Crystal  Space group  Theory  Estimated band-gap energy [eV]
orthorhombic Cr2FeO6  Cccm, orthorhombic  ML-HSE06  2.2
cubic cesium zirconium bromide  Fm-3m, cubic  ML-HSE06+D3  3.9
monoclinic Cu2S2SiTe2Zn  C2, monoclinic  ML-G0W0 with spin-orbit coupling  1.5
trigonal Hf2O3Se  P3m1, trigonal  ML-HSE06  2.7
triclinic Ca6Hg3Mg2Se11  P1, triclinic  ML-HSE06  2.2
RbLaZnTe3  Cmcm  ML-HSE06  2.2
triclinic Ag2La2Mg8S3Te9  P-1, triclinic  ML-HSE06  2.0
monoclinic Ag3B5BaO12Zr  Cm, monoclinic  ML-QSGW  6.0